Surrogate-model predictions.

ML-r2SCAN+rVV10 gives ordered ZnTe0.75S0.25 (space group No. 215) (remark: without LO-TO splitting) a top zone-centre optical mode of 266 cm^-1. ML-r2SCAN with HSE06 band edges gives a tellurium antisite on the protactinium site (TePa) in CsAgPaTe3 (space group No. 11) (under the most favorable growth conditions for the defect) (remark: further charges may be stable) a ΔHf (EF = E_VBM + Eg/2) of 1.6 eV. ML-r2SCAN+rVV10 gives BaHI (space group P4/nmm) (at 300 K) an isotope-pure lattice thermal conductivity (LTC) of 2.6 W m⁻¹ K⁻¹. ML-DFT-HSE06 predicts that a-Ga13Si29Te58 (remark: a learned potential made the glass) has an estimated energy gap excluding band tails of 1.7 eV. ML-DFT-r2SCAN gives Mg4V2O9 (space group P21) a high-frequency dielectric constant of 3.9. ML-r2SCAN+rVV10 predicts that FeGe3S8F48 (space group No. 12) has an estimated VBM–CBM gap of 1.4 eV. ML-r2SCAN+D3 predicts that a-Ga9Si23Sb13Te29S26 (remark: a learned potential made the glass) has an estimated energy gap excluding band tails of 1.5 eV. ML-r2SCAN with HSE06's shift gives amorphous 46.4SiO2·34.5GeO2·13.1La2O3·6P2O5 (remark: a learned potential made the glass; this method failed a lab check) an estimated Tauc bandgap Eg of 6.0 eV. ML-DFT-r2SCAN gives InPd6P4 (space group No. 187) a K0 of 152 GPa. ML-DFT-HSE06 gives FeF3 (space group P-62m) a high-frequency dielectric constant of 2.5. ML-r2SCAN+rVV10 gives the Ca5Pb3 (10-12) surface (space group No. 193) a γ_surf of 0.7 J m-2. ML-DFT-r2SCAN gives Fe80Sn10P10 amorphous alloy (remark: a learned potential made the glass) a ΔEf of 0.0 eV atom⁻¹. ML-DFT-r2SCAN gives ordered MgTe0.25Se0.5S0.25 (space group No. 115) a heat of formation of -1.4 eV atom⁻¹. ML-HSE06 with spin-orbit coupling where it matters, averaged at 300 K, over all directions predicts that calcium bromide (space group No. 227) (carriers: holes) has an average hole effective mass (HSE06) of 1.5 mₑ. ML-DFT-r2SCAN predicts that NbRhSi (space group No. 62) has a bulk resistivity at room temperature of 49 μΩ cm. ML-r2SCAN+rVV10 gives a-Sb54B11Te17Se18 (remark: a learned potential made the glass) a Young's modulus E of 27 GPa.